Output of a DFT surrogate for possibly hypothetical materials:

ML-HSE06 with spin–orbit coupling run on InAs0.375P0.625/In0.875Ga0.125As0.5P0.5 on GaAs0.1875Sb0.8125(001) (remark: this method failed a lab check) finished: hole barrier from the first layer into the second = -0.07 eV
ML-r2SCAN+D3 run on S39Bi28Ga21Sb9Se3 glass (remark: a learned potential made the glass) finished: estimated gap without tail states = 1.49 eV
ML-r2SCAN+rVV10 run on C5H10N2O2 (P2_1/c) finished: shear modulus = 7.7 GPa
ML-r2SCAN run on TeO2-Nb2O5-GeO2-Al2O3 glass (16.7 mol% GeO2, 8.9 mol% Nb2O5 and 2.2 mol% Al2O3, balance TeO2) (remark: a learned potential made the glass) finished: static dielectric constant = 19.8
ML-r2SCAN+rVV10 run on Mg(10-10) contact to 1L-BiOI finished: unrelaxed work of separation = 0.33 J/m²
ML-r2SCAN run on SiO2-B2O3-SrO glass (27.4 mol% B2O3 and 8.9 mol% SrO, balance SiO2) (remark: a learned potential made the glass) finished: static dielectric constant = 4.43
ML-r2SCAN run on A15 wolfram, dilute solid solution of tin finished: heat of solution from its element = 1.64 eV
ML-r2SCAN run on Al2LaGe2 (Pnma) finished: estimated band gap = 0.00 eV
ML-r2SCAN run on Sn solute in Ru at 700 K finished: free energy of segregation to grain boundaries = -0.69 eV
ML-r2SCAN+rVV10 with HSE06 band edges run on rhombohedral MoS2(0001)/monoclinic ScAl3N4(010) [wurtzite (11-20)] junction finished: valence offset (film less substrate) = 0.58 eV
ML-DD-r2SCANH with spin-orbit coupling run on Ca2YSbO6 (P21/c) finished: estimated band gap = 7.22 eV
ML-HSE06 run on ScSiTe3 (P-31m), I on Te's site (remark: further charges may be stable) finished: transition level above valence band (+1/0) = 1.17 eV